Surrogate-model predictions

## Au (111)/Sn-terminated Ti<sub>2</sub>SnC (0001) (211 MAX structure)
surrogate r2SCAN+rVV10 results
remark: this method has passed no lab check, and failed one on pairs that react
work of separation: 1.74 J/m²

## W<sub>5</sub>Si<sub>3</sub> (101) deposited on FeP<sub>2</sub> (001)
surrogate r2SCAN+rVV10 results
remark: this method failed a lab check: work of separation
work of separation: 4.21 J/m²

## NdS (100) deposited on MoSe<sub>2</sub> (0001)
surrogate r2SCAN+rVV10 results
remark: this method failed a lab check: work of separation
work of separation: 0.61 J/m²

## Ni<sub>2</sub>In<sub>3</sub> (01-11) deposited on Ti<sub>5</sub>Si<sub>3</sub> (0001)
surrogate r2SCAN+rVV10 results
work of separation: 2.83 J/m²

## K (100) deposited on NiSi<sub>2</sub> (110)
surrogate r2SCAN+rVV10 results
work of separation: 1.1 J/m²

## Te<sub>2</sub>O<sub>5</sub> (10-1) deposited on KNdTe<sub>2</sub> (0001)
surrogate r2SCAN+rVV10 results
work of separation: 0.9 J/m²

## Fm-3m Cu(111) on R-3m Sr2NBr(0001)
surrogate r2SCAN+rVV10 results
remark: this method failed a lab check: work of separation
work of separation: 0.4 J/m²

## Pt (111) deposited on MoP<sub>2</sub> (111)
surrogate r2SCAN+rVV10 results
work of separation: 3.68 J/m²

## Fm-3m YH2(111) on P-3m1 Sc2C(0001)
surrogate r2SCAN+rVV10 results
work of separation: 1.64 J/m²

## Pd<sub>3</sub>B (001) deposited on Hf (0001)
surrogate r2SCAN+rVV10 results
work of separation: 4.36 J/m²

## Ti (0001) deposited on CuInTe<sub>2</sub> (001)
surrogate r2SCAN+rVV10 results
remark: this method failed a lab check: work of separation
work of separation: 2.46 J/m²

## TbAsO<sub>4</sub> (100) deposited on YVO<sub>4</sub> (100)
surrogate r2SCAN+rVV10 results
work of separation: 1.65 J/m²